These calculated values have been blurred a little, so none is exact.

The approximate r2SCAN+rVV10 with HSE06 band edges data give the valence offset (film less substrate) for an YAlO3(100) [Pnma]/HfO2(110) [Pca2_1] stack as -0.40 eV.
The entry for Te-site As adjacent to Cd-site Ga in cadmium telluride records the approximate DFT-HSE06 binding energy (positive if they attract) (between neutral defects) as about 1.95 eV.
In this work, the top of the highest hop in which the guest moves for vacancy-assisted diffusion of substitutional La on Zr sites in monoclinic zirconium oxide (charge state -5) at the approximate DFT-HSE06 level is about 2.5 eV.
The binding energy (positive if they attract) (between neutral defects) for a substitutional As dopant adjacent to a substitutional Pt dopant in silicon, according to approximate DFT-HSE06, is about 0.82 eV.
Within the approximate r2SCAN with hybrid band edges approximation, the hole barrier for amorphous BaO on InGaAs2 (remark: a learned potential made the glass; this method failed its lab check) takes the value about 1.24 eV.
Next is a Sc5Sn3/InAlP2(110) stack (remark: this method failed its lab check), where approximate r2SCAN with HSE06 band edges puts the electron barrier at 0.86 eV.
For the hole barrier from the lower sheet into the upper for monolayer BN stacked on monolayer Ca(OH)2 (remark: this method failed a lab check: barrier for holes), the approximate r2SCAN+rVV10 with HSE06 band edges value is 0.72 eV.
Our approximate DFT-HSE06 estimate of the metastable transition level below conduction band (+2/+1) for O-site F adjacent to an O vacancy in rutile germanium oxide (P4_2/mnm) is 1.75 eV.
